Surrogate-model predictions

{"compound": "4H-SiC", "space_group": "P63mc", "system": "Pd substituting for Si beside substitutional Bi on the Si sublattice", "method": "estimated HSE06", "binding energy in the neutral charge state [eV]": 1.93}
{"compound": "polar orthorhombic HfO2", "system": "Nb_Hf-Ti_Hf pair", "method": "estimated HSE06", "binding energy (positive if they attract) (Nb_Hf(+1) + Ti_Hf(-1) → Nb_Hf–Ti_Hf(0)) [eV]": 0.31}
{"compound": "c-In2O3", "system": "N_O-Na_In complex", "method": "surrogate HSE06", "binding energy of the +4 complex [eV]": 3.86}
{"compound": "α-quartz SiO2", "space_group": "P3221", "system": "Nb_Si-P_Si complex", "method": "surrogate HSE06", "pair binding energy at total charge -2 [eV]": 0.56}
{"compound": "diamond-cubic Ge", "space_group": "Fd-3m", "system": "1NN complex of Ba substituting for Ge with Zn substituting for Ge", "method": "surrogate HSE06", "binding energy (positive if they attract) (Fermi level at the conduction band's bottom) [eV]": 0.47}
{"compound": "HfZrO4", "space_group": "Pc", "system": "Si occupying one Zr site adjacent to Sb substituting for Hf, an ordered alloy", "method": "estimated HSE06", "binding energy in the neutral charge state [eV]": 0.31}
{"compound": "zircon, ZrSiO4", "system": "first-neighbour pair formed by substitutional La on the Zr site and a single As atom replacing Zr", "method": "surrogate HSE06", "binding energy for As_Zr(-1) + La_Zr(-1) → As_Zr–La_Zr(-2) [eV]": -0.01}
{"compound": "hexagonal La2O3", "space_group": "P-3m1", "system": "Sr-on-La substitution adjacent to a single Sb atom replacing La", "method": "ML-predicted HSE06", "binding energy of the neutral pair [eV]": 2.07}
{"compound": "β-Ga2O3", "space_group": "C2/m", "system": "substitutional Ca on the Ga site paired with La at a site normally held by Ga at nearest-neighbour distance", "method": "surrogate HSE06", "association energy for Ca_Ga(-1) + La_Ga(0) → Ca_Ga–La_Ga(-1) [eV]": 0.04}
{"compound": "monoclinic ZrO2", "space_group": "P21/c", "system": "Na_Zr-Ta_Zr complex", "method": "estimated HSE06", "energy gain upon Na_Zr(-3) + Ta_Zr(0) → Na_Zr–Ta_Zr(-3) [eV]": 0.15}
{"compound": "zinc-blende GaAs", "system": "K_Ga-Na_Ga pair", "method": "ML-estimated HSE06", "pair binding energy for a Fermi level at the conduction band's bottom [eV]": -0.89}
{"compound": "GeO2", "space_group": "P42/mnm", "system": "Nb migration by the vacancy mechanism, rutile, on Ge's site, paired with a vacancy of Ge, charge -3", "method": "ML-r2SCAN", "diffusion barrier [eV]": 3.21}
{"compound": "diamond", "system": "F_C-Mg_C pair", "method": "ML-predicted HSE06", "remark": "shallow levels aren't counted", "ε(+2/+1) referenced to the valence band edge [eV]": 0.47}
{"compound": "α-Al2O3", "system": "C_i-Mn_i pair", "method": "ML-estimated HSE06", "remark": "shallow levels aren't counted", "transition level above valence band (+6/+3) [eV]": 1.4}
{"compound": "2H-MoS2", "space_group": "P63/mmc", "system": "Al at a Mo site next to Re at a Mo site", "method": "estimated HSE06", "binding energy of the complex formed via Al_Mo(-1) + Re_Mo(+1) → Al_Mo–Re_Mo(0) [eV]": 0.37}
{"compound": "WSe2", "space_group": "P63/mmc", "system": "interstitial Re diffusion, bulk 2H, charge +3", "method": "estimated r2SCAN", "hopping barrier for long-range diffusion [eV]": 1.51}